C13H18O2S5 (C2/c) / ML-r²SCAN shifted to the HSE06 gap / efficiency of an ideal solar cell 0.5 μm thick by direct absorption: 2.4 %